Machine-learning estimates, not calculations

LaCd(100)/SrN$_2$O$_6$(100); ML-estimated r2SCAN+rVV10 (remark: this method failed a lab check: work of separation); work of separation W$_{sep}$ 5.9 J m-2
Co$_2$MnGa(100)/RuB$_2$(110); ML-estimated r2SCAN+rVV10; work of separation W$_{sep}$ 4.3 J m-2
Sc$_5$Ge$_3$(0001)/Co$_2$B(101); ML-estimated r2SCAN+rVV10; work of separation W$_{sep}$ 3.4 J m-2
cubic CdS(100)/Sr$_3$As$_4$(110); ML-estimated r2SCAN+rVV10; work of separation W$_{sep}$ 0.9 J m-2
Gd$_2$BiO$_2$(103)/InGaP$_2$(100) [zincblende (110)]; ML-estimated r2SCAN+rVV10 (remark: this method failed a lab check: work of separation); work of separation W$_{sep}$ 0.9 J m-2
Ru(10$\bar{1}$1)/TbVO$_4$(100); ML-estimated r2SCAN+rVV10 (remark: this method failed a lab check: work of separation); work of separation W$_{sep}$ 1.3 J m-2
I4/mcm Ta2Si(101) on P31c Ge3N4(10-10); ML-estimated r2SCAN+rVV10 (remark: this method failed a lab check: work of separation); work of separation W$_{sep}$ 4.1 J m-2
KH(110)/CuInSe$_2$(110); ML-estimated r2SCAN+rVV10; work of separation W$_{sep}$ 1.1 J m-2
HfO$_2$($\bar{1}$11) (baddeleyite structure)/Zn(0001) interface; ML-estimated r2SCAN+rVV10 (remark: this method failed a lab check: a work of adhesion's change between two substrates); work of separation W$_{sep}$ 0.7 J m-2
NbGe$_2$(10$\bar{1}$0)/Ca$_4$Sb$_2$O(001); ML-estimated r2SCAN+rVV10 (remark: this method failed a lab check: work of separation); work of separation W$_{sep}$ 1.2 J m-2
NbRh$_3$(111)/hexagonal MoTe$_2$(0001); ML-estimated r2SCAN+rVV10 (remark: this method failed a lab check: work of separation); work of separation W$_{sep}$ 1.7 J m-2
Ni$_3$Se$_2$(01$\bar{1}$2)/HfN(100); ML-estimated r2SCAN+rVV10; work of separation W$_{sep}$ 1.3 J m-2
TiSi$_2$(001) (C49 structure)/Ir(001) interface; ML-estimated r2SCAN+rVV10 (remark: this method has passed no lab check, and failed one on pairs that react); work of separation W$_{sep}$ 5.3 J m-2
W$_5$Si$_3$(101) (W5Si3 type)/Ni(001) interface; ML-estimated r2SCAN+rVV10 (remark: this method has passed no lab check, and failed one on pairs that react); work of separation W$_{sep}$ 4.6 J m-2
Nb$_2$AlC(0001)/rhombohedral GeTe(11$\bar{2}$0); ML-estimated r2SCAN+rVV10 (remark: this method failed a lab check: work of separation); work of separation W$_{sep}$ 3 J m-2
LaGa$_2$(0001)/rhombohedral Ga$_2$O$_3$(10$\bar{1}$1); ML-estimated r2SCAN+rVV10 (remark: this method failed a lab check: work of separation); work of separation W$_{sep}$ 3 J m-2
MoO$_2$($\bar{1}$01) (tugarinovite type)/Ir(001) interface; ML-estimated r2SCAN+rVV10 (remark: this method has passed no lab check, and failed one on pairs that react); work of separation W$_{sep}$ 2.4 J m-2
Fm-3m K2Pt(110) on Pca21 ZrO2(100); ML-estimated r2SCAN+rVV10; work of separation W$_{sep}$ 1 J m-2
Cs$_2$ZrCl$_6$(111)/hexagonal BN(0001); ML-estimated r2SCAN+rVV10; work of separation W$_{sep}$ 0.3 J m-2
NbC(100)/hexagonal Co(10$\bar{1}$0); ML-estimated r2SCAN+rVV10; work of separation W$_{sep}$ 2.8 J m-2
Au(110)/CuAl(10$\bar{1}$); ML-estimated r2SCAN+rVV10; work of separation W$_{sep}$ 3.1 J m-2
MoO$_2$($\bar{1}$01) (tugarinovite type)/Ta(110) interface; ML-estimated r2SCAN+rVV10 (remark: this method has passed no lab check, and failed one on pairs that react); work of separation W$_{sep}$ 4 J m-2
BiOCl(001) (matlockite type)/Al$_3$Sc(111) interface; ML-estimated r2SCAN+rVV10 (remark: this method failed a lab check: a work of adhesion's change between two substrates); work of separation W$_{sep}$ 0.4 J m-2
IrO$_2$(100)/ZnTe(110); ML-estimated r2SCAN+rVV10 (remark: this method failed a lab check: work of separation); work of separation W$_{sep}$ 1.4 J m-2
ScSb(100)/TaRu(101); ML-estimated r2SCAN+rVV10; work of separation W$_{sep}$ 2.4 J m-2
I4/mmm La2BiO2(103) on I-42d CuBSe2(101); ML-estimated r2SCAN+rVV10 (remark: this method failed a lab check: work of separation); work of separation W$_{sep}$ 1 J m-2
Zr$_2$InN(0001)/YbSi$_2$(10$\bar{1}$1); ML-estimated r2SCAN+rVV10; work of separation W$_{sep}$ 3.2 J m-2
TbMg(100)/Zr$_2$N$_2$S(0001); ML-estimated r2SCAN+rVV10 (remark: this method failed a lab check: work of separation); work of separation W$_{sep}$ 2.6 J m-2
V$_3$S(101)/Li$_3$Sb(111); ML-estimated r2SCAN+rVV10 (remark: this method failed a lab check: work of separation); work of separation W$_{sep}$ 1.3 J m-2
InTaO$_4$(010) (wolframite type)/Tl(0001) interface; ML-estimated r2SCAN+rVV10 (remark: this method failed a lab check: a work of adhesion's change between two substrates); work of separation W$_{sep}$ 0.7 J m-2
Re-terminated ReB$_2$(0001) (rhenium diboride type)/Pd(111) interface; ML-estimated r2SCAN+rVV10 (remark: this method has passed no lab check, and failed one on pairs that react); work of separation W$_{sep}$ 5 J m-2
LaZn$_5$(0001)/Rh(110); ML-estimated r2SCAN+rVV10; work of separation W$_{sep}$ 4.2 J m-2